# Machine-learning estimates (not calculations)

ML-r2SCAN shifted to the HSE06 gap run on RbB2F7 [C2, #5] finished: photon energy at which the direct absorption coefficient reaches 1 μm⁻¹ = 9.88 eV
ML-r2SCAN shifted to the HSE06 gap run on ScLiO2 [P2_1/m, #11] finished: photon energy at which the direct absorption coefficient reaches 1 μm⁻¹ = 6.20 eV
ML-r2SCAN+rVV10 shifted to the HSE06 gap run on Be(NH3)2Cl2 [Pnma, #62] finished: photon energy at which the direct absorption coefficient reaches 1 μm⁻¹ = 6.97 eV
ML-r2SCAN shifted to the HSE06 gap run on Tl4Zn3F10 [I4/mmm, #139] finished: photon energy at which the direct absorption coefficient reaches 1 μm⁻¹ = 5.03 eV
ML-r2SCAN+rVV10 shifted to the HSE06 gap run on C22H24Cd2N10O12Te2 [P-1, #2] finished: photon energy at which the direct absorption coefficient reaches 1 μm⁻¹ = 3.45 eV
ML-r2SCAN shifted to the HSE06 gap run on Sr2ScVO6 [P2_1/c, #14] finished: photon energy at which the direct absorption coefficient reaches 1 μm⁻¹ = 3.00 eV
ML-r2SCAN shifted to the HSE06 gap run on Be3V4AgO14 [P3m1, #156] finished: photon energy at which the direct absorption coefficient reaches 1 μm⁻¹ = 1.49 eV
ML-r2SCAN+rVV10 shifted to the HSE06 gap run on rubidium azide [P-1, #2] finished: photon energy at which the direct absorption coefficient reaches 1 μm⁻¹ = 5.54 eV